Output of a DFT surrogate for materials that may not exist

When YAgZrS4 in Imma is calculated with ML-DFT (r2SCAN), the low-frequency dielectric constant is 22.7.

We ran ML-DFT (r2SCAN) on orthorhombic Sc3NS3 in Pnma and found that its low-frequency dielectric constant is 20.3.

When tetragonal NaMgInP2 in P-4 is calculated with ML-DFT (r2SCAN), the low-frequency dielectric constant is 15.1.

We ran ML-DFT (r2SCAN) on monoclinic Be3Ag8Sn4HgTe4S12 in Cm and found that its low-frequency dielectric constant is 12.1.

When monoclinic BaSrZnSe3 in C2/c is calculated with ML-HSEsol, the low-frequency dielectric constant is 12.5.

When orthorhombic Ag2ZnGeS4 in Pmn21 is calculated with ML-DFT (r2SCAN), the low-frequency dielectric constant is 9.0.

We ran ML-r²SCAN+U and HSE06 on monoclinic Co5CrO8 in C2/m and found that its low-frequency dielectric constant is 9.7.

We ran ML-DFT (r2SCAN) on orthorhombic Lu2TiO5 in Cmc21 and found that its low-frequency dielectric constant is 15.2.